RuIr$_7$ in Fm$\bar{3}$m, iridium vacancy hopping, path: the easiest
functional: ML-r²SCAN on a learned potential's paths
barrier height for migration: 2.64 eV

ZnNa3B5O10 in P21/c
functional: ML-r²SCAN
hole effective mass m$_h$*: 13.8 m_0

Y4GaTe3 in I-43m
functional: ML-r²SCAN
bulk modulus B$_0$: 61 GPa

C$_{12}$H$_{12}$F$_3$PO$_3$S in P1
functional: ML-r²SCAN+rVV10
G: 4.90 GPa

Ba$_2$Au$_3$Ga(001) slab in Pmm2
functional: ML-r²SCAN
surface energy: 0.61 J/m²

Re$_3$Os$_4$Pt(10$\bar{1}$3) slab in P$\bar{6}$m2
functional: ML-GGA-PBEsol
surface energy: 3.52 J/m²

single-layer WSi$_2$N$_4$/CoSi$_2$(110)
functional: ML-r²SCAN+rVV10
energy per unit area to separate the interface into unrelaxed slabs: 0.35 J/m²

Hf3TiO8 in P-1, interstitial O
functional: ML-r²SCAN with HSE06 band edges
remark: further charges may be stable
transition level ε(+/0) measured from the VBM: 1.09 eV

Mo$_5$NiP$_2$ in Ima2
functional: ML-r²SCAN+rVV10
estimated band gap E$_g$: 0.00 eV

crystalline Hf3NbN4 on amorphous Al2O3 with 7 O/nm² between them
functional: ML-r²SCAN
remark: a learned potential made the glass
work per unit area to separate the interface without relaxation: 4.44 J/m²

Sr$_{0.8}$Ge$_{0.2}$O$_{1.2}$/GaSb stack
functional: ML-r²SCAN with hybrid band edges
remark: a learned potential made the glass; this method failed a lab check
conduction band offset (Sr$_{0.8}$Ge$_{0.2}$O$_{1.2}$ relative to GaSb): 1.57 eV

film of Au(001) on rock salt-structured NaCl(110)
functional: ML-r²SCAN+rVV10 with HSE06 band edges
n-type barrier height: 3.35 eV

gadolinium disilicate in C2/m
functional: ML-HSE
high-frequency dielectric constant ε$_∞$: 3.03

Ag$_3$NbO$_4$ in Ccc2, silver vacancy hopping, ion charge: 1, path: the easiest
functional: ML-HSE06 on a learned potential's paths
barrier height for migration: 0.14 eV

Ag$_2$GaS$_3$ in Cc
functional: ML-r²SCAN+D4
formation energy: -0.37 eV atom⁻¹

K$_2$MgZr$_2$S$_6$ in C2/m, fluorine at the sulfur position (F$_{S}$)
functional: ML-r²SCAN+rVV10 with HSE06 band edges
remark: further charges may be stable
transition level ε(+/0) measured from the VBM: 2.38 eV